Learned estimates of DFT results for possibly hypothetical materials (not first-principles results):

Formula	Symmetry	Case	Theory	Result
PuPd2H6(10-11) slab	P6/mmm	-	ML-RPBE	hydrogen adsorption energy calculated with the RPBE functional 0.06 eV
NaAl5Ge(102) slab	P4/nmm	-	ML-r2SCAN	CH3 adsorption energy (r2SCAN) 0.24 eV
Ir6PdZn(0001) slab	P-62m	-	ML-r2SCAN	O adsorption energy (r2SCAN) 0.41 eV
Nb5H4(001) slab	I4/m	-	an ML model of the study of adsorption in HSE06+D4 (starting from r²SCAN's structures)	adsorption energy of hydrogen from HSE06 with the D4 dispersion correction -0.97 eV
Li2CaThS4	P2/m	(110) surface	ML-RPBE	ΔE_OH* (RPBE) 0.78 eV
Zr2Co2Pb(310) slab	P4/mbm	-	an ML model of the study of adsorption in HSE06+D4 (starting from r²SCAN's structures)	E_ads of CH3 (HSE06+D4) -0.19 eV
H20C20Br7N12Cl(110) slab	P4/mmm	-	an ML model of the study of adsorption in HSE06+D4 (starting from r²SCAN's structures)	adsorption energy of hydrogen from HSE06 with the D4 dispersion correction 0.14 eV
Ti2Pt(11-21) slab	P-62m	-	ML-r2SCAN	F adsorption energy (r2SCAN) -2.93 eV
ErThAl2Fe4(310) slab	Pm-3m	-	an ML model of the study of adsorption in HSE06 (starting from r²SCAN's structures)	OH adsorption energy (HSE06) -1.79 eV
La2OF(0001) slab	R-3m	-	ML-RPBE	nitrogen adsorption energy calculated with the RPBE functional -1.77 eV
CaNiPO4	Imma	(110) surface	an ML model of the study of adsorption in HSE06+D4 (starting from r²SCAN's structures)	E_ads of NH3 (HSE06+D4) -1.30 eV
La3Ru(023) slab	Cmcm	-	an ML model of the study of adsorption in HSE06 (starting from r²SCAN+rVV10's structures)	HSE06 adsorption energy of S -3.53 eV
SrLaCu(100) slab	Pmma	-	an ML model of the study of adsorption in HSE06 (starting from r²SCAN+rVV10's structures)	CO adsorption energy (HSE06) -2.07 eV
CuP(121) slab	Imma	-	an ML model of the study of adsorption in HSE06 (starting from r²SCAN's structures)	HSE06 adsorption energy of O 0.54 eV
Hf2VPt9(111) slab	P4/mmm	-	an ML model of the study of adsorption in HSE06+D4 (starting from r²SCAN's structures)	adsorption energy of sulfur from HSE06 with the D4 dispersion correction -2.36 eV
Sc2ZrIn3(001) slab	P4/mmm	-	ML-RPBE	oxygen adsorption energy calculated with the RPBE functional -2.63 eV